# Properties predicted by machine learning for materials that may not exist (not simulated directly)

1. Ba6Ga5NiAu2 [R3m]: ML-DFT-PBEsol estimated band gap 0.0 eV
2. InBi3 [R-3m]: ML-r2SCAN+rVV10 estimated band gap 0.0 eV
3. HgV2HO6 [P-1]: ML-DFT (r2SCAN) estimated band gap 1.3 eV
4. Al22ScCa2O2 [Fd-3m]: ML-DFT (r2SCAN) estimated band gap 0.0 eV